Compound & Space group & System & Theory & Remark & Result \\
\hline
Cu2 Se1 Si1 Te2 & Cmc21, #36 & H_i center & an ML model of the study of a defect (r2SCAN+rVV10, against HSE06's band edges) & further charges may be stable & ΔEf of the defect at midgap under optimal growth conditions for its formation 1.09 eV \\
sodium praseodymium telluride (NaPrTe2) & Fd-3m, #227 & Ge_Te center, in the growth that favours it most & ML-r2SCAN+rVV10 with HSE06 band edges & further charges may be stable & energy of defect formation with the Fermi level at the gap centre 2.11 eV \\
K3Sb & Fm-3m & C on Sb's site, in the growth that favours it most & ML-r2SCAN+rVV10 with HSE06 band edges & further charges may be stable & energy of defect formation with the Fermi level at the gap centre 3.70 eV \\
lanthanum orthoantimonate & P21/c, #14 & Eu_La center, in the growth that favours it most & ML-r2SCAN with HSE06 band edges & further charges may be stable & energy of defect formation with the Fermi level at the gap centre 0.21 eV \\
Ca2SnO4 & Cmce & interstitial H, in the growth that favours it most & ML-r2SCAN with HSE06 band edges & further charges may be stable & energy of defect formation with the Fermi level at the gap centre 0.37 eV \\
palladium tungsten sulfide (PdW18S35) & P3m1, #156 & V_W center, in the growth that favours it most & ML-r2SCAN+rVV10 with HSE06 band edges & further charges may be stable & energy of defect formation with the Fermi level at the gap centre 3.43 eV \\
strontium monoselenide & Fm-3m, #225 & H_i center, in the growth that favours it most & ML-r2SCAN+rVV10 with HSE06 band edges & further charges may be stable & energy of defect formation with the Fermi level at the gap centre 2.09 eV \\
silver selenogallate & I-42d, #122 & Se_Ga center, in the growth that favours it most & ML-r2SCAN+rVV10 with HSE06 band edges & further charges may be stable & energy of defect formation with the Fermi level at the gap centre 1.67 eV \\
barium strontium sulfide (Ba3Sr4S7) & Immm, #71 & V_Sr center, in the growth that favours it most & ML-r2SCAN with HSE06 band edges & further charges may be stable & energy of defect formation with the Fermi level at the gap centre 1.30 eV \\
calcium gallium oxide (Ca3Ga4O9) & Cmm2, #35 & Cu_i center & an ML model of the study of a defect (r2SCAN, against HSE06's band edges) & further charges may be stable & ΔEf of the defect at midgap under optimal growth conditions for its formation 0.85 eV \\
strontium tin arsenide (SrSnAs2) & Fdd2, #43 & Na_i center & an ML model of the study of a defect (r2SCAN, against HSE06's band edges) & further charges may be stable & ΔEf of the defect at midgap under optimal growth conditions for its formation 0.70 eV \\
Ge2 O5 S2 Tb2 & I4/mmm, #139 & Er_Tb center, in the growth that favours it most & ML-r2SCAN with HSE06 band edges & further charges may be stable & energy of defect formation with the Fermi level at the gap centre -0.03 eV \\
cadmium metatitanate & Pbam, #55 & Sn_Ti center, in the growth that favours it most & ML-r2SCAN with HSE06 band edges & further charges may be stable & energy of defect formation with the Fermi level at the gap centre 0.28 eV \\
strontium calcium tin telluride (SrCa2SnTe4) & Fmm2, #42 & H_i center & an ML model of the study of a defect (r2SCAN, against HSE06's band edges) & further charges may be stable & ΔEf of the defect at midgap under optimal growth conditions for its formation 1.70 eV \\
Bi2 S1 Te2 & R-3m, #166 & H_i center, in the growth that favours it most & ML-r2SCAN+rVV10 with HSE06 band edges & further charges may be stable & energy of defect formation with the Fermi level at the gap centre 1.35 eV \\
Ca1 Cl1 Mg1 O4 P1 & C2/c, #15 & V_P center, in the growth that favours it most & ML-r2SCAN with HSE06 band edges & further charges may be stable & energy of defect formation with the Fermi level at the gap centre 5.99 eV \\
CdTe & P63mc & Sn on Te's site & an ML model of the study of a defect (r2SCAN+rVV10, against HSE06's band edges) & further charges may be stable & ΔEf of the defect at midgap under optimal growth conditions for its formation 1.96 eV \\
BaAl2O4 & P21 & interstitial Ba, in the growth that favours it most & ML-r2SCAN with HSE06 band edges & further charges may be stable & energy of defect formation with the Fermi level at the gap centre -0.11 eV \\
dialuminum trisulfide & Cc, #9 & O_S center, in the growth that favours it most & ML-r2SCAN+rVV10 with HSE06 band edges & further charges may be stable & energy of defect formation with the Fermi level at the gap centre 0.58 eV \\
iron platinum tantalum oxide (FePt2TaO8) & Immm, #71 & Mn_Pt center, in the growth that favours it most & ML-r2SCAN with HSE06 band edges & further charges may be stable & energy of defect formation with the Fermi level at the gap centre 0.10 eV \\
Li2TaSbO6 & R3 & Hf on Ta's site & an ML model of the study of a defect (r2SCAN, against HSE06's band edges) & further charges may be stable & ΔEf of the defect at midgap under optimal growth conditions for its formation 0.24 eV \\
Cu2 Hg1 S2 Si1 Te2 & C2, #5 & Be_i center & an ML model of the study of a defect (r2SCAN, against HSE06's band edges) & further charges may be stable & ΔEf of the defect at midgap under optimal growth conditions for its formation 2.41 eV \\
Cu3PSe4 & Pmn21 & interstitial Br & an ML model of the study of a defect (r2SCAN, against HSE06's band edges) & further charges may be stable & ΔEf of the defect at midgap under optimal growth conditions for its formation 2.83 eV \\
As1 Be2 P3 Sn2 & C2, #5 & P_As center, in the growth that favours it most & ML-r2SCAN with HSE06 band edges & further charges may be stable & energy of defect formation with the Fermi level at the gap centre -0.01 eV \\
As1 O5 Sb1 & P212121, #19 & F_O center, in the growth that favours it most & ML-r2SCAN with HSE06 band edges & further charges may be stable & energy of defect formation with the Fermi level at the gap centre -0.22 eV \\
barium magnesium tetrafluoride & Cmc21, #36 & Li_Mg center, in the growth that favours it most & ML-r2SCAN with HSE06 band edges & further charges may be stable & energy of defect formation with the Fermi level at the gap centre -1.52 eV \\
strontium difluoride & P-62m, #189 & Sr_i center, in the growth that favours it most & ML-r2SCAN with HSE06 band edges & further charges may be stable & energy of defect formation with the Fermi level at the gap centre -1.25 eV \\
rubidium strontium uranium sulfide (Rb2SrUS4) & P2/m, #10 & Rb_U center, in the growth that favours it most & ML-r2SCAN+rVV10 with HSE06 band edges & further charges may be stable & energy of defect formation with the Fermi level at the gap centre 1.93 eV \\
CaY2S4 & Pnma & N on S's site, in the growth that favours it most & ML-r2SCAN with HSE06 band edges & further charges may be stable & energy of defect formation with the Fermi level at the gap centre 1.70 eV \\
bismuth gallium sulfide (BiGa2S4) & P4/nnc, #126 & P_S center, in the growth that favours it most & ML-r2SCAN with HSE06 band edges & further charges may be stable & energy of defect formation with the Fermi level at the gap centre 0.74 eV \\
S1 Te1 Zn2 & Cm, #8 & Al_Zn center, in the growth that favours it most & ML-r2SCAN with HSE06 band edges & further charges may be stable & energy of defect formation with the Fermi level at the gap centre 0.25 eV \\
Si & Fd-3m & Al on Si's site & an ML model of the study of a defect (r2SCAN, against HSE06's band edges) & further charges may be stable & ΔEf of the defect at midgap under optimal growth conditions for its formation 0.84 eV \\